Machine-learning estimates for materials that may not exist:

## Nb₄Al₃GaPt₄O₂₄ in P2₁, (001) surface
ML-DFT-r2SCAN results
ionization potential: 6.90 eV